monoclinic Hf2VSe4 (#12)
functional: ML-GGA-PBEsol
phonon-limited resistivity at 300 K: 108 μΩ cm

orthorhombic Y3ScNi4RhAu (#44)
functional: ML-r²SCAN
phonon-limited resistivity at 300 K: 33.3 μΩ cm